Surrogate-model predictions

Compound	Case	Functional	Result
4H-SiC	nearest-neighbour configuration of the O-on-C substitution and a single F atom replacing C	ML-estimated HSE06	complex binding energy, F_C(-1) + O_C(0) → F_C–O_C(-1) 1.72 eV
wurtzite GaN	Al_Ga-Re_Ga pair	estimated HSE06	complex binding energy for total charge +2 -0.04 eV